Machine-learning estimates, not calculations

cubic diamond (C), 1NN complex of Au on the C sublattice with As occupying one C site; ML-predicted HSE06 (remark: shallow levels aren't counted); transition level above valence band (+1/0): 0.67 eV
orthorhombic Si2N2O, +2 state of interstitial Pd; surrogate r2SCAN; migration barrier: 0.57 eV
In0.5Ga0.5As, with In and Ga in alternate (001) planes (the real alloy is mostly random), silicon at a gallium site paired with interstitial iron; ML-estimated HSE06 (remark: shallow levels aren't counted); +2/+1 charge-state transition energy above the VBM: 0.24 eV
orthorhombic NiSi, Ge substituting Si and migrating via a Si vacancy; ML-r2SCAN; migration energy: 1.61 eV
HfZrO4 (Pc), Be on Hf's site next to Ta on Hf's site, an ordered alloy; ML-predicted HSE06 (remark: shallow levels aren't counted); thermodynamic -2/-3 level above the valence band: 5.29 eV
Y2O3, interstitially diffusing S carrying total charge +2, bixbyite; ML-HSE06; energy barrier for diffusion (excluding formation): 1.85 eV
germanium, C_Ge-Te_Ge complex; ML-HSE06 (remark: shallow levels aren't counted); transition level above valence band (+2/+1): 0.37 eV
TaN (P-6m2), Zr_N–V_N complex, WC-type; surrogate r2SCAN; migration enthalpy: 5.05 eV
wurtzite ZnO, Ga_O substitutional defect paired with Mo on the Zn sublattice at nearest-neighbour distance; ML-estimated HSE06; energy gain upon Ga_O(+1) + Mo_Zn(+3) → Ga_O–Mo_Zn(+4): -0.45 eV
BAs (F-43m), B-site Ba with an adjacent B vacancy carrying total charge -4, zinc-blende; estimated HSE06; kinetic barrier to long-range diffusion: 4.08 eV
diamond cubic Si (Fd-3m), Zn on Si's site next to interstitial Be; ML-HSE06; energy lowering upon pairing, Zn_Si(-1) + Be_i(+1) → Zn_Si–Be_i(0): 2.24 eV
wurtzite GaN, Be substituting for Ga in the first coordination shell of Hf on the Ga sublattice; ML-predicted HSE06; binding energy (Fermi level at mid-gap): 0.59 eV
alpha-quartz SiO2, nearest-neighbor pair of an O_i interstitial and yttrium at a silicon site; estimated HSE06; complex binding energy, Y_Si(0) + O_i(+1) → Y_Si–O_i(+1): 2.17 eV
h-BN, La replacing a B atom next to S at a N site; ML-estimated HSE06; binding energy for all-neutral constituents: 1.77 eV
LiTaO3, interstitial Ge carrying total charge +2, rhombohedral; estimated r2SCAN; migration energy: 1.34 eV
rutile TiO2, first-neighbour pair formed by C occupying one Ti site and one Ga atom in place of a host Ti atom; ML-estimated HSE06; neutral binding energy: 0.54 eV